Surrogate-model predictions

| Crystal | Method | Remark | Result |
|---|---|---|---|
| cubic V₃Ge(100)/cubic RuSi(100) interface | surrogate r2SCAN+rVV10 | this method failed a lab check: work of separation | ideal work of separation (W_sep) 4.67 J m-2 |
| cubic Rb₃AuO(110)/cubic Gd₂O₃(110) interface | surrogate r2SCAN+rVV10 | - | ideal work of separation (W_sep) 1.64 J m-2 |
| cubic CsPbF₃(110)/orthorhombic Sr₂Ta₂O₇(010) interface | surrogate r2SCAN+rVV10 | - | ideal work of separation (W_sep) 0.61 J m-2 |
| α-Pt₂Si(112)/orthorhombic YGe₃(010) interface | surrogate r2SCAN+rVV10 | - | ideal work of separation (W_sep) 3.01 J m-2 |
| AlB2-type YSi₂(112̄0)/tetragonal LuVO₄(100) interface | surrogate r2SCAN+rVV10 | this method failed a lab check: work of separation | ideal work of separation (W_sep) 0.63 J m-2 |
| orthorhombic ScGe(111)/monoclinic Ta₂Te₃(201̄) interface | surrogate r2SCAN+rVV10 | - | ideal work of separation (W_sep) 0.67 J m-2 |
| cubic CsPbBr₃(110)/cubic SnF₃(110) interface | surrogate r2SCAN+rVV10 | - | ideal work of separation (W_sep) 0.37 J m-2 |
| hexagonal VP(101̄0)/tetragonal CdGeAs₂(101) interface | surrogate r2SCAN+rVV10 | this method failed a lab check: work of separation | ideal work of separation (W_sep) 1.03 J m-2 |
| fluorite-type NiSi₂(111)/C15 ScNi₂(110) interface | surrogate r2SCAN+rVV10 | - | ideal work of separation (W_sep) 4.24 J m-2 |
| orthorhombic CoAsS(100)/kesterite Cu₂ZnSnS₄(100) interface | surrogate r2SCAN+rVV10 | - | ideal work of separation (W_sep) 1.03 J m-2 |
| MgF₂(100) covered by Ti(0001) | surrogate r2SCAN+rVV10 | this method failed a lab check: a work of adhesion's change between two substrates | separation work 0.98 J m-2 |
| I4/mmm BaO2(001) on Fm-3m KI(100) | surrogate r2SCAN+rVV10 | - | ideal work of separation (W_sep) 0.26 J m-2 |
| monoclinic In₂Ge₂O₇(010)/tetragonal Sr₄As₂O(001) interface | surrogate r2SCAN+rVV10 | - | ideal work of separation (W_sep) 2.02 J m-2 |
| Fm-3m La(100) on Fd-3m HfW2(110) | surrogate r2SCAN+rVV10 | - | ideal work of separation (W_sep) 3.33 J m-2 |
| hexagonal Tc(0001)/tetragonal SnF₄(001) interface | surrogate r2SCAN+rVV10 | this method failed a lab check: work of separation | ideal work of separation (W_sep) 0.7 J m-2 |
| bcc W(110)/rhombohedral SbI₃(101̄1) interface | surrogate r2SCAN+rVV10 | this method failed a lab check: work of separation | ideal work of separation (W_sep) 1.89 J m-2 |
| rhombohedral Sb₂TeSe₂(0001)/wurtz-stannite Cu₂ZnSiS₄(010) interface | surrogate r2SCAN+rVV10 | - | ideal work of separation (W_sep) 0.3 J m-2 |
| fcc Co(111)/hexagonal KSnAs(101̄0) interface | surrogate r2SCAN+rVV10 | this method failed a lab check: work of separation | ideal work of separation (W_sep) 1.36 J m-2 |
| tetragonal Sn(110)/tetragonal TaP(001) interface | surrogate r2SCAN+rVV10 | - | ideal work of separation (W_sep) 3.22 J m-2 |
| cubic NdB₆(111)/tetragonal ZrH₂(101) interface | surrogate r2SCAN+rVV10 | - | ideal work of separation (W_sep) 2.03 J m-2 |
| pyrite-type PdAs₂(111)/hexagonal Nb₂GaC(0001) interface | surrogate r2SCAN+rVV10 | - | ideal work of separation (W_sep) 3.91 J m-2 |
| orthorhombic P(010)/cubic Rb₃AuO(110) interface | surrogate r2SCAN+rVV10 | - | ideal work of separation (W_sep) 0.39 J m-2 |
| Ti-terminated Ti₅Si₃(0001) covered by AgMg(110) | surrogate r2SCAN+rVV10 | this method has passed no lab check, and failed one on pairs that react | separation work 2.34 J m-2 |
| Li₂O(110) covered by Pd(111) | surrogate r2SCAN+rVV10 | this method failed a lab check: a work of adhesion's change between two substrates | separation work 1.39 J m-2 |
| monoclinic Pd₇Se₂(001)/cubic LaMg(100) interface | surrogate r2SCAN+rVV10 | - | ideal work of separation (W_sep) 4.48 J m-2 |
| tetragonal CdZnTe₂(100) [zincblende (110)]/rhombohedral RbTbS₂(101̄4) interface | surrogate r2SCAN+rVV10 | - | ideal work of separation (W_sep) 0.4 J m-2 |
| trigonal Ti₂O(0001)/bcc Na(100) interface | surrogate r2SCAN+rVV10 | - | ideal work of separation (W_sep) 1.27 J m-2 |
| C2/c Ta6S(100) on Im-3m Mo(110) | surrogate r2SCAN+rVV10 | - | ideal work of separation (W_sep) 4.53 J m-2 |
| tetragonal Sr₄As₂O(001)/cubic CaSe(100) interface | surrogate r2SCAN+rVV10 | - | ideal work of separation (W_sep) 0.41 J m-2 |
| orthorhombic FeAl₃Si₂(110)/tetragonal Ni₃P(101) interface | surrogate r2SCAN+rVV10 | - | ideal work of separation (W_sep) 3.53 J m-2 |
| tetragonal Pd₄S(001)/cubic NaCl(100) interface | surrogate r2SCAN+rVV10 | this method failed a lab check: work of separation | ideal work of separation (W_sep) 0.64 J m-2 |
| orthorhombic Ti₆Ge₅(011)/hexagonal Zr₅Al₃C(101̄1) interface | surrogate r2SCAN+rVV10 | - | ideal work of separation (W_sep) 3.27 J m-2 |